Surrogate-model predictions

| compound | theory | remark | work of separation [J/m²] |
|---|---|---|---|
| Ir(001)/LaInO$_{3}$(100) stack | ML-r²SCAN+rVV10 | this method failed a lab check: a work of adhesion's change between two substrates | 2.42 |
| Pm-3m CuAu3(100) on P21/c ZnAs2(100) | ML-r²SCAN+rVV10 | this method failed a lab check: work of separation | 1.57 |
| Sn(100)/Y$_{2}$Si$_{2}$O$_{7}$(110) stack | ML-r²SCAN+rVV10 | this method failed a lab check: a work of adhesion's change between two substrates | 0.48 |
| CrB(021) on a KLaO$_{2}$(0001) substrate | ML-r²SCAN+rVV10 | this method failed a lab check: work of separation | 0.68 |
| Fm-3m Al(110) on P6222 NbGe2(10-10) | ML-r²SCAN+rVV10 | - | 2.56 |
| TaIr$_{3}$(100) on a hexagonal Co(10-11) substrate | ML-r²SCAN+rVV10 | - | 5.16 |
| Hf(0001) on an YMg(100) substrate | ML-r²SCAN+rVV10 | - | 2.61 |
| Ca(001) on TaN-ended TaN(0001) (ε-TaN structure) | ML-r²SCAN+rVV10 | this method has passed no lab check, and failed one on pairs that react | 3.05 |
| Fm-3m ScB12(111) on P6/mmm ScB2(0001) | ML-r²SCAN+rVV10 | - | 7.26 |
| YSe(100) on a TaB(010) substrate | ML-r²SCAN+rVV10 | - | 2.26 |
| bcc W(111) on a ZrTe$_{3}$(10-1) substrate | ML-r²SCAN+rVV10 | - | 2.5 |
| PtSi(100) on an AlP(110) substrate | ML-r²SCAN+rVV10 | this method failed a lab check: work of separation | 1.67 |
| Fe$_{2}$B(211) on a Mo(100) substrate | ML-r²SCAN+rVV10 | - | 4.97 |
| Cu$_{2}$GeTe$_{3}$(010) on an As$_{2}$Se$_{3}$(010) substrate | ML-r²SCAN+rVV10 | this method failed a lab check: work of separation | 0.37 |
| BaGeF$_{6}$(11-20) on a TaBO$_{4}$(110) substrate | ML-r²SCAN+rVV10 | - | 0.42 |
| InP(110) on a Sc$_{4}$C$_{3}$(110) substrate | ML-r²SCAN+rVV10 | - | 2.42 |